# Machine-learning estimates for real and hypothetical materials (not first-principles results)

With ML-r²SCAN+rVV10, we obtain for Be(0001) bonded to V<sub>2</sub>O<sub>5</sub>(001) (remark: this method failed a lab check) a separation work of 1.75 J m-2.
Calculations on Sb(0001) bonded to C-terminated MoC(0001) with ML-r²SCAN+rVV10 (remark: this method failed a lab check) yield a separation work of 1.80 J m-2.
Calculations on Ni(111) bonded to Ti-terminated Ti<sub>2</sub>SC(0001) with ML-r²SCAN+rVV10 (remark: this method failed a lab check) yield a separation work of 5.01 J m-2.
Calculations on Be(0001) on NiSi2(110) (fluorite structure) with ML-r²SCAN+rVV10 (remark: this method failed a lab check) yield a separation work of 2.40 J m-2.